Estimated by a model fitted to DFT

formula & theory & remark & work of separation W$_{sep}$ [J m-2] \\
\hline
face-centered cubic Al(100)/cubic RbI(110) & ML-estimated r²SCAN+rVV10 & this method failed a lab check: work of separation & 0.26 \\
cubic LaNi$_{2}$(111)/orthorhombic FeAl$_{3}$Si$_{2}$(001) & ML-estimated r²SCAN+rVV10 & - & 2.89 \\
monoclinic TiO(001)/rhombohedral Pd$_{20}$Te$_{7}$(11-20) & ML-estimated r²SCAN+rVV10 & - & 2.44 \\
tetragonal TiAl$_{3}$(112)/face-centered cubic Au(111) & ML-estimated r²SCAN+rVV10 & - & 2.89 \\